ML-r2SCAN meta-GGA predicts that Sr$_{3}$Sc$_{2}$Bi$_{2}$PtO$_{11}$ [No. 146] has a hole effective mass m$_{h}$* of 2.9 m_e.